Surrogate-model predictions

With ML-HSE06, we obtain for the nearest-neighbour pair of interstitial Li and Cu occupying one Hf site in ferroelectric orthorhombic HfO2 a fixed-charge binding energy (q = +1) of 0.87 eV.